A fitted model's guesses for possibly hypothetical materials (not calculations).

When triclinic C16H18N4O4 in P-1 is calculated with ML-r²SCAN+rVV10, the E_coh per atom is 4.90 eV per atom. We ran ML-r²SCAN on tetragonal NbGaO4 in P-42_1m and found that its E_coh per atom is 5.98 eV per atom. When monoclinic ordered MgSb0.25P0.75 in P2_1 is calculated with ML-r²SCAN+rVV10, the E_coh per atom is 3.19 eV per atom. When rhombohedral GeS3 in R-3m is calculated with ML-r²SCAN, the E_coh per atom is 3.28 eV per atom.